Predictions of a model fitted to DFT for possibly hypothetical materials (not first-principles results).

- Mg6Ge2As in Imm2: ML-r²SCAN E_f -0.36 eV/atom